Surrogate-model predictions

| Formula | Functional | Remark | Ideal work of separation [J/m2] |
|---|---|---|---|
| platinum(111) bonded to rutile-type titanium dioxide (101) | surrogate r2SCAN+rVV10 | this method failed a lab check: a work of adhesion's change between two substrates | 1.1 |